Estimates for ideal, clean interfaces

1. orthorhombic platinum monogermanide (001) on a PuBr3-type dysprosium chloride (010) substrate: ML-predicted r2SCAN+rVV10 (remark: this method failed a lab check: work of separation) work of separation 0.41 J/m²
2. I4/mcm W5Si3(100) on I4/mmm TaNi2(001): ML-predicted r2SCAN+rVV10 work of separation 3.44 J/m²